Estimated by a model fitted to DFT

Formula, Method, Remark, W_sep [J/m2]
film of GaN (112̄0) (P6₃mc) on RuP₂ (010) (Pnnm), ML-predicted r2SCAN+rVV10, -, 2.21
film of Ni₂Si (001) (Pnma) on RbAlF₄ (100) (P4/mbm), ML-predicted r2SCAN+rVV10, this method failed a lab check: work of separation, 0.48
Nb (110)/orthorhombic perovskite-structured CaZrO₃ (001), ML-predicted r2SCAN+rVV10, this method failed a lab check: a work of adhesion's change between two substrates, 1.96
film of Pd₃B (001) (Pnma) on K (110) (Im3̄m), ML-predicted r2SCAN+rVV10, -, 1.47
film of NbSi₂ (101̄0) (P6₂22) on TaC (100) (Fm3̄m), ML-predicted r2SCAN+rVV10, -, 2.48
Ir (001)/B-terminated rhenium diboride-structured ReB₂ (0001), ML-predicted r2SCAN+rVV10, "this method has passed no lab check, and failed one on pairs that react", 4.45
film of AgScO₂ (0001) (R3̄m) on Zn₂PN₃ (100) (Cmc2₁), ML-predicted r2SCAN+rVV10, -, 1.65
film of RbTmS₂ (0001) (R3̄m) on RbHoS₂ (0001) (R3̄m), ML-predicted r2SCAN+rVV10, -, 1.29
Ti (0001)/fluorite-structured CaF₂ (110), ML-predicted r2SCAN+rVV10, this method failed a lab check: a work of adhesion's change between two substrates, 0.97
film of RbO (001) (Immm) on SrS (100) (Fm3̄m), ML-predicted r2SCAN+rVV10, -, 0.19
Sr (111)/rock salt-structured NaCl (110), ML-predicted r2SCAN+rVV10, this method failed a lab check: a work of adhesion's change between two substrates, 0.45
film of YSi (010) (Cmcm) on BaZnF₄ (010) (Cmc2₁), ML-predicted r2SCAN+rVV10, this method failed a lab check: work of separation, 1.03
film of MgSe₂ (110) (Pa3̄) on SnF₃ (100) (Fm3̄m), ML-predicted r2SCAN+rVV10, -, 0.76
film of LaPd₃ (100) (Pm3̄m) on Bi₂Se₃ (0001) (R3̄m), ML-predicted r2SCAN+rVV10, this method failed a lab check: work of separation, 1.55
film of SrF₂ (110) (Fm3̄m) on K₃P (101̄0) (P6₃/mmc), ML-predicted r2SCAN+rVV10, -, 0.34
Pnma PtSi(011) on Cmcm HfSi2(010), ML-predicted r2SCAN+rVV10, -, 3.14
film of BeTe (110) (F4̄3m) on SrBi₂Ta₂O₉ (100) (Cmc2₁), ML-predicted r2SCAN+rVV10, -, 1.01
film of TaRu (111) (P4/mmm) on SiC (110) (F4̄3m), ML-predicted r2SCAN+rVV10, this method failed a lab check: work of separation, 4.23
film of AgInO₂ (011̄2) (R3̄m) on Y₆WO₁₂ (011̄2) (R3̄), ML-predicted r2SCAN+rVV10, -, 1.11
film of BaI₂ (100) (Pnma) on SrMoO₄ (001) (I4₁/a), ML-predicted r2SCAN+rVV10, -, 0.45
film of Ti₅Si₃ (101̄0) (P6₃/mcm) on Mg (101̄0) (P6₃/mmc), ML-predicted r2SCAN+rVV10, -, 2.25
film of Ba₃TiS₅ (001) (I4/mcm) on LaN (100) (Fm3̄m), ML-predicted r2SCAN+rVV10, -, 0.56
P63/mmc Nb2GaC(0001) on Im-3m Nb(100), ML-predicted r2SCAN+rVV10, -, 4.23
film of MoO₃ (100) (Pnma) on AlNbO₄ (201̄) (C2/m), ML-predicted r2SCAN+rVV10, -, 0.33
film of ScAlO₃ (110) (Pnma) on InF₃ (0001) (R3̄c), ML-predicted r2SCAN+rVV10, -, 1.51
film of SrGa₂Te₄ (110) (Cccm) on InSe (0001) (P6̄m2), ML-predicted r2SCAN+rVV10, -, 0.17
Pm-3m NbRh3(100) on P63mc ZnO(11-20), ML-predicted r2SCAN+rVV10, this method failed a lab check: work of separation, 3.23
P63/mmc Zr(0001) on P4/nmm LaSF(001), ML-predicted r2SCAN+rVV10, this method failed a lab check: work of separation, 2.15
film of AcH₂ (111) (Fm3̄m) on MgB₄ (100) (Pnma), ML-predicted r2SCAN+rVV10, this method failed a lab check: work of separation, 1.49
film of TiAl (110) (P4/mmm) on Ru₅Si₃ (100) (Pbam), ML-predicted r2SCAN+rVV10, -, 4.8
film of TaNi₃ (010) (Pmmn) on CaCl₂ (010) (Pnnm), ML-predicted r2SCAN+rVV10, this method failed a lab check: work of separation, 0.95
I4/mmm WSi2(001) on Cmce Ga(001), ML-predicted r2SCAN+rVV10, -, 1.92